# Learned estimates of DFT results for possibly hypothetical materials (not simulated directly)

1. Ca2ZrAl9RuAu4 (F222): ML-r2SCAN modulus of rigidity 54 GPa
2. Sc3La5O12 (P1): ML-r2SCAN modulus of rigidity 57 GPa
3. SmTlSi (Cmcm): ML-r²SCAN+rVV10 modulus of rigidity 34.7 GPa
4. LaMgIr (Pm): ML-r2SCAN modulus of rigidity 27.8 GPa
5. Cd3Si6Bi4Se6 (P4/n): ML-r²SCAN+rVV10 modulus of rigidity 16.7 GPa
6. Zr3PtAl3Si2 (Pmm2): ML-r2SCAN modulus of rigidity 70 GPa
7. LaBi3Se6 (Pmm2): ML-r²SCAN+rVV10 modulus of rigidity 18.6 GPa
8. Al15Cu2Si3Au2Se14 (I4/mmm): ML-r²SCAN+rVV10 modulus of rigidity 27.7 GPa
9. BeGa2Te2 (I4_1/amd): ML-r2SCAN modulus of rigidity 30.4 GPa
10. Fe2Co3Sb (P-3m1): ML-r²SCAN+rVV10 modulus of rigidity 87 GPa
11. KGdCu6O8 (P-1): ML-r²SCAN+U modulus of rigidity 42.9 GPa
12. Li2Ti6AuS13 (I4mm): ML-r2SCAN modulus of rigidity 27.8 GPa
13. TiCo3As4 (Cm): ML-r2SCAN modulus of rigidity 68 GPa
14. ThRhSn (Pnma): ML-r2SCAN modulus of rigidity 38.9 GPa
15. Lu2Cu9PoAsS6 (P-62m): ML-r2SCAN modulus of rigidity 29.0 GPa
16. BaPdInSn2 (I4mm): ML-r2SCAN modulus of rigidity 26.2 GPa
17. PtAu3 (I4/mmm): ML-r2SCAN modulus of rigidity 29.9 GPa
18. RhRu4Co6Si (Immm): ML-r2SCAN modulus of rigidity 102 GPa
19. SrGaAlS4 (Cmcm): ML-r2SCAN modulus of rigidity 20.2 GPa
20. KCoC4O4 (C2/c): ML-r2SCAN modulus of rigidity 4.31 GPa
21. Ag3SbS3 (Pnma): ML-r²SCAN+D4 modulus of rigidity 10.1 GPa
22. LuScPd2 (Fm-3m): ML-PBEsol modulus of rigidity 38.7 GPa
23. CuBaCr4Te8 (F-43m): ML-r2SCAN modulus of rigidity 14.9 GPa
24. Mg8CdZn3Te12 (P1): ML-r²SCAN+rVV10 modulus of rigidity 15.1 GPa